# Properties predicted by machine learning for materials that may not exist (not simulated directly)

[ML-r2SCAN] HgCoSe4C4N4 (I-4, tetragonal): mean electron mass = 5.5 m_e
[ML-r2SCAN+U] TiSr2F7 (I-43m, cubic): mean electron mass = 21.1 m_e
[ML-r2SCAN+rVV10] C12H10MnCl2N2O6 (P2_1/c, monoclinic): mean electron mass = 6.7 m_e
[ML-r2SCAN+rVV10] HfK2Br4Cl2 (C2/m, monoclinic): mean electron mass = 1.70 m_e
[ML-r2SCAN+U] CuNi2TmO6 (P1): mean electron mass = 1.92 m_e
[ML-r2SCAN+rVV10] C28H28Cl2N2O12 (P-1, triclinic): mean electron mass = 8.6 m_e
[ML-r2SCAN+rVV10] Fr2SiWS3O4 (Pnma, orthorhombic): mean electron mass = 6.0 m_e
[ML-r2SCAN+rVV10] Sc3Pa3Tl2Se3S12 (C2/c): mean electron mass = 7.9 m_e
[ML-r2SCAN] CuZnV2O7 (P212121): mean electron mass = 11.5 m_e
[ML-r2SCAN] BeB2S4 (P4_2/m, tetragonal): mean electron mass = 0.59 m_e
[ML-r2SCAN+rVV10] Tl2Pb2USe6 (P1): mean electron mass = 12.5 m_e
[ML-r2SCAN+rVV10] Rb2Si3PtI6Br4 (I-4m2, tetragonal): mean electron mass = 0.60 m_e